Approximate values: calculated results with some random noise added.

With the approximate HSE06+SOC functional, the conduction band offset (CdSe relative to MgSe0.875Te0.125) for MgSe0.875Te0.125/CdSe on Hg0.4375Cd0.5625Se(110) works out to about -1.0 eV.
With approximate HSE06, the change in the band offsets of In0.25Ga0.75As relative to GaAs for substitutional Sb on the As site at the In0.25Ga0.75As/GaAs(001) interface (impurity sheet density 1.56×10¹⁴ cm⁻²) is 0.0 eV.
For P-421m BaTe3(001) grown on I-42d SiO2(110), the approximate r2SCAN+rVV10 with HSE06 band edges valence band offset (BaTe3 relative to SiO2) is about 3.85 eV.
The E_seg per defect for the O-decorated Σ3(111) boundary in Mo (interstitial position 2, 2× supercell), according to approximate r2SCAN (Ansatz, on a learned potential's structure, mesh ang: 32), is -2.2 eV.
We consider In in place of Ge or Si at the interface of Si0.75Ge0.25 on Si(110) (1.19×10¹⁴ per cm²) (remark: the alloy is an ordered stand-in), for which the approximate r2SCAN energy of segregation from the silicon interior to the interface is -0.17 eV.
According to approximate HSE06, the E_b (neutral defects, energy cost of separating the pair) for substitutional yttrium on the aluminum site complexed with substitutional titanium on the aluminum site in 2H-AlN equals 0.19 eV.
With the approximate r2SCAN+rVV10 with HSE06 band edges functional, the conduction band offset (In2Se3-tet relative to MoSeTe) for a vertical In2Se3-tet/MoSeTe heterostructure of monolayers works out to -0.68 eV.
Applied to substitutional titanium on the silicon site complexed with substitutional aluminum on the silicon site in beta-Si3N4 (P63/m), approximate HSE06 gives the (0/1-) thermodynamic transition level below the conduction band edge as about 5.3 eV.
Approximate HSE06 puts the E_b (neutral defects, energy cost of separating the pair) for a vacancy on the oxygen sublattice complexed with substitutional lanthanum on the strontium site in antiferrodistortive SrTiO3 (remark: sensitive to the host's soft mode; the perfect host can distort, which the reference lacks) at about 0.67 eV.
The approximate r2SCAN E_mig along [0 1 0] for Co migration by the interstitial mechanism in Al2O3 (C2/m, θ-phase, charge 0, unpaired electrons: 1) is 0.35 eV.
For Al- or Ga-site Si at the AlN-on-GaN(0001) interface (impurity sheet density 2.85×10¹⁴ cm⁻²), the energy change on moving the impurity from the main interface site to the Ga site in the bulk of GaN at the approximate r2SCAN level of theory is -0.24 eV.
The approximate HSE06 value of the E(interstitial in Ge interior) − E(main interface site) for the Cl interstitial at the interface between GaAs and the Ge(001) substrate (impurity sheet density 1.55×10¹⁴ cm⁻²) (remark: another sort of site lies lower) is about 0.2 eV.
The approximate r2SCAN functional places the E_b (Cl_S (q = +1) + V_W (q = -1) → (Cl_S–V_W) (q = 0), energy cost of separating the pair) for a vacancy on the tungsten sublattice complexed with substitutional chlorine on the sulfur site in 2H-WS2 (P63/mmc) at about 1.8 eV.
Density functional theory with approximate r2SCAN puts the migration barrier in the (0 0 1) plane for interstitial nitrogen diffusion in WS2 (P63/mmc, bulk 2H, singly negative) at about 3.43 eV.
The valence band offset (MgTi2O5 relative to Ca3Ti2O7) that approximate r2SCAN+rVV10 with HSE06 band edges assigns to Cmcm MgTi2O5(110) grown on Cmc21 Ca3Ti2O7(110) is about 0.23 eV.
